Properties predicted by machine learning for known or invented materials.

Calculations on Ag3SeS3F3 (C222) with ML-r²SCAN yield a ΔHf of -0.71 eV atom⁻¹.
Calculations on Y7BiO12 (P3m1) with ML-r²SCAN+rVV10 yield a ΔHf of -3.58 eV atom⁻¹.
Calculations on K6Mn6Cr2AsSe18 (Cmce) with ML-r²SCAN yield a ΔHf of -0.94 eV atom⁻¹.
With ML-r²SCAN+rVV10, we obtain for Na4SrV4CuS14 (Pca2_1) a ΔHf of -1.15 eV atom⁻¹.